Values estimated by a neural network for materials that may not exist (not simulated directly).

1. Cu₂Mn₂K₄TeS₇ (011) surface (space group Fddd, No. 70): an ML model of the study of adsorption in HSE06+D4 (starting from r2SCAN's structures) H adsorption energy (HSE06+D4) -0.4 eV
2. R-3 In₆WO₁₂(0001)/P6₃mc beryllium oxide (11-20) heterojunction: ML-r2SCAN+rVV10 with HSE06 band edges VBM of In₆WO₁₂ relative to BeO 0.1 eV
3. BPtZn₂ (space group F-43m, No. 216), neutral zinc vacancy defect (Vac_Zn), Zn-rich: ML-r2SCAN formation energy E_f -0.1 eV
4. 1L tungsten disulfide contacted by copper(110): ML-r2SCAN+rVV10 unrelaxed work of adhesion 1.0 J/m2
5. CdBe2Te3 (space group Cmc21): ML-r2SCAN+rVV10 modulus of elasticity in shear 29 GPa
6. Zn₂SrAs₂ (space group Pnma, No. 62), substitutional magnesium impurity at the strontium site (Mg_Sr): ML-r2SCAN with HSE06 band edges (remark: further charges may be stable) acceptor ionization energy (−/0) 1.0 eV
7. amorphous As26Zr26Hf48: ML-r2SCAN+rVV10 (remark: a learned potential made the glass) per-atom formation energy -0.6 eV atom⁻¹
8. MgWN2 (space group P21/m), (10-1) surface: ML-r2SCAN work function Φ 2.9 eV
9. SrSiO₃ (space group P2₁/c, No. 14), copper in an interstitial position (Cuᵢ): an ML model of the study of a defect (r2SCAN, against HSE06's band edges) (remark: further charges may be stable) ΔH_f of the defect at E_F = E_VBM + E_g/2 in its most favorable growth limit 1.9 eV
10. W₃Co/zirconia: ML-r2SCAN (remark: a learned potential made the glass) unrelaxed W_sep 3.2 J/m2
11. Ge (space group P6₃/mmc, No. 194), yttrium dissolved at low concentration: ML-r2SCAN solution enthalpy referenced to the pure solute element 0.4 eV
12. P-3m1 Ge2Sb2Te5(0001) on I41/amd ZrSiO4(110): ML-r2SCAN+rVV10 with HSE06 band edges VBM of Ge₂Sb₂Te₅ relative to ZrSiO₄ 4.7 eV
13. MnPd₆Ni₃ (space group P-62m, No. 189): ML-r2SCAN formation energy per atom -0.1 eV atom⁻¹
14. NaRhO2 (space group P63/mmc): ML-HSE06 predicted energy band gap 3.3 eV
15. Al₂AgTlSi₂O₈ (space group R3, No. 146), silicon interstitial migration, ion charge: 2, path: the easiest: ML-HSE06 on a learned potential's paths migration energy barrier 1.5 eV
16. P6₃/mcm Sc₅Ge₃(0001)/P2₁/c Ba₂Bi₂O₅(011): ML-r2SCAN+rVV10 with HSE06 band edges (remark: this method failed a lab check) Φ_Bn 0.1 eV
17. CoLaGeP (space group P4/nmm, No. 129): ML-r2SCAN incompressibility 99 GPa
18. MgSiN2 (space group Pna21): ML-r2SCAN ion-clamped dielectric constant 4.1
19. MoV₂Sb (110) surface (space group Fm-3m, No. 225): ML-r2SCAN+rVV10 work function Φ 4.4 eV
20. Sc3AgPb2Al3 (space group P-62m): ML-r2SCAN plasma energy ħω_p 3.1 eV
21. In0.5Al0.5As0.5625P0.4375/Al0.4375Ga0.5625As0.4375P0.5625 on GaAs(110): ML-HSE06 + SOC (remark: this method failed a lab check) VBM of In₀.₅Al₀.₅As₀.₅₆₂₅P₀.₄₃₇₅ relative to Al₀.₄₃₇₅Ga₀.₅₆₂₅As₀.₄₃₇₅P₀.₅₆₂₅ 0.1 eV
22. Al0.4375Ga0.5625As/InP on InP(001): ML-HSE06 + SOC (remark: this method failed a lab check) VBM of Al₀.₄₃₇₅Ga₀.₅₆₂₅As relative to InP 0.4 eV
23. Sn₀.₄Ti₀.₆O₂ on top of gallium nitride: ML-r2SCAN with hybrid band edges (remark: a learned potential made the glass; this method failed a lab check) CBM of Ti₀.₆Sn₀.₄O₂ relative to GaN 0.4 eV
24. Sn₂LaCa₂Sr₂Ba (space group P1, No. 1): ML-r2SCAN predicted energy band gap 0.0 eV